Surrogate-model predictions

ML-r2SCAN+rVV10 predicts that Pnma PtSi(100) on Fd-3m Ge(100) (remark: this method failed a lab check: work of separation) has a work per unit area to separate the interface into two free surfaces of 1.94 J m⁻².
ML-r2SCAN+rVV10 predicts that the rhombohedral arsenic(0001)/titanium disilicide (010) (Fddd) interface has a work per unit area to separate the interface into two free surfaces of 0.88 J m⁻².
ML-r2SCAN+rVV10 predicts that the tetragonal Pt3Ge(101)/hexagonal LiPd(10-10) interface has a work per unit area to separate the interface into two free surfaces of 3.08 J m⁻².
ML-r2SCAN+rVV10 predicts that the L12 NbIr3(100)/chalcopyrite copper indium telluride (001) interface (remark: this method failed a lab check: work of separation) has a work per unit area to separate the interface into two free surfaces of 3.05 J m⁻².
ML-r2SCAN+rVV10 predicts that the orthorhombic Cu2SnTe3(010)/monoclinic arsenic triselenide (010) interface (remark: this method failed a lab check: work of separation) has a work per unit area to separate the interface into two free surfaces of 0.37 J m⁻².
ML-r2SCAN+rVV10 predicts that the tetragonal Ga2AsP(100) [zincblende (110)]/perovskite potassium magnesium hydride (100) interface has a work per unit area to separate the interface into two free surfaces of 0.74 J m⁻².
ML-r2SCAN+rVV10 predicts that P63/m Nb3S4(11-20) on Pnma ZrPtGe(001) has a work per unit area to separate the interface into two free surfaces of 1.39 J m⁻².
ML-r2SCAN+rVV10 gives the orthorhombic scandium digermanide (010)/hexagonal Nb3S4(10-10) interface a work per unit area to separate the interface into two free surfaces of 1.65 J m⁻².
ML-r2SCAN+rVV10 gives the cubic Laves phase PrPt2(100)/FeB-type zirconium monogermanide (110) interface a work per unit area to separate the interface into two free surfaces of 3.02 J m⁻².
ML-r2SCAN+rVV10 predicts that the L12 NbRh3(100)/orthorhombic AlO2H(100) interface (remark: this method failed a lab check: work of separation) has a work per unit area to separate the interface into two free surfaces of 0.73 J m⁻².
ML-r2SCAN+rVV10 gives the hexagonal scandium monotelluride (10-10)/trigonal lanthanum oxide (0001) interface (remark: this method failed a lab check: work of separation) a work per unit area to separate the interface into two free surfaces of 0.69 J m⁻².
ML-r2SCAN+rVV10 gives Fm-3m LaBi(100) on Im-3m Li(110) a work per unit area to separate the interface into two free surfaces of 0.96 J m⁻².
ML-r2SCAN+rVV10 gives the fcc copper(110)/1T-PdTe2(0001) interface a work per unit area to separate the interface into two free surfaces of 1.91 J m⁻².
ML-r2SCAN+rVV10 gives the C49 zirconium disilicide (010)/orthorhombic zirconium monosilicide (111) interface a work per unit area to separate the interface into two free surfaces of 2.98 J m⁻².
ML-r2SCAN+rVV10 gives the face-centered cubic silver(100)/tetragonal Cu2CdSiTe4(001) interface (remark: this method failed a lab check: work of separation) a work per unit area to separate the interface into two free surfaces of 0.94 J m⁻².
ML-r2SCAN+rVV10 gives P-3m1 PtSe2(0001) on P63/mcm Hf5Si3(10-10) a work per unit area to separate the interface into two free surfaces of 2.32 J m⁻².
ML-r2SCAN+rVV10 predicts that Pm-3m CuAu3(111) on Pm-3m YAg(110) has a work per unit area to separate the interface into two free surfaces of 2.86 J m⁻².
ML-r2SCAN+rVV10 gives Fm-3m Co2MnSi(111) on P-421m BaS3(101) (remark: this method failed a lab check: work of separation) a work per unit area to separate the interface into two free surfaces of 2.32 J m⁻².
ML-r2SCAN+rVV10 predicts that the interface between thallium(0001) and dinickel boride (101) (remark: this method has passed no lab check, and failed one on pairs that react) has a reversible work per unit area to separate the interface into two free surfaces of 2.11 J m⁻².
ML-r2SCAN+rVV10 gives the β-Ta2N(10-10)/rhombohedral sodium bifluoride (11-20) interface (remark: this method failed a lab check: work of separation) a work per unit area to separate the interface into two free surfaces of 1.07 J m⁻².
ML-r2SCAN+rVV10 gives Pm-3m ScPd3(110) on P6/mmm ZrB2(0001) a work per unit area to separate the interface into two free surfaces of 4.74 J m⁻².
ML-r2SCAN+rVV10 gives the fcc lead(100)/orthorhombic ditungsten carbide (101) interface a work per unit area to separate the interface into two free surfaces of 2.44 J m⁻².
ML-r2SCAN+rVV10 predicts that P63/mmc Ru(10-10) on Fm-3m ErSb(100) has a work per unit area to separate the interface into two free surfaces of 3.08 J m⁻².
ML-r2SCAN+rVV10 predicts that I-4 ZnIn2Se4(100) on I4mm Pb2ZrTiO6(110) [perovskite (100)] has a work per unit area to separate the interface into two free surfaces of 0.28 J m⁻².
ML-r2SCAN+rVV10 gives Cmcm HfGe2(010) on P4/mbm RbAlF4(001) (remark: this method failed a lab check: work of separation) a work per unit area to separate the interface into two free surfaces of 0.22 J m⁻².
ML-r2SCAN+rVV10 predicts that the hexagonal magnesium(0001)/hexagonal Y5Ge3(10-10) interface has a work per unit area to separate the interface into two free surfaces of 1.7 J m⁻².
ML-r2SCAN+rVV10 gives the CrB-type nickel monoboride (110)/cubic YPt3(110) interface a work per unit area to separate the interface into two free surfaces of 4.72 J m⁻².
ML-r2SCAN+rVV10 predicts that R-3m Pt2Te3(0001) on I4/mcm Ni2B(110) has a work per unit area to separate the interface into two free surfaces of 2.15 J m⁻².
ML-r2SCAN+rVV10 gives the orthorhombic SrSn(111)/cubic iron rhodium (100) interface a work per unit area to separate the interface into two free surfaces of 2.38 J m⁻².
ML-r2SCAN+rVV10 predicts that the spinel cobalt(II,III) oxide (110)/cubic strontium titanate (110) interface has a work per unit area to separate the interface into two free surfaces of 2.55 J m⁻².
ML-r2SCAN+rVV10 predicts that the interface between strontium(001) and α-cristobalite-structured silica(101) (remark: this method failed a lab check: a work of adhesion's change between two substrates) has a reversible work per unit area to separate the interface into two free surfaces of 0.31 J m⁻².
ML-r2SCAN+rVV10 gives P63/mmc Ti3SiC2(0001) on Pm-3m LuMg(111) a work per unit area to separate the interface into two free surfaces of 4.12 J m⁻².